Surrogate-model predictions

Calculations on a niobium substitutional on hafnium neighboring a potassium substitutional on hafnium (Nb_Hf–K_Hf) in monoclinic hafnium dioxide (space group #14) with surrogate HSE06 (remark: shallow levels aren't counted) yield a double donor level (+/2+) above Ev of 0.71 eV.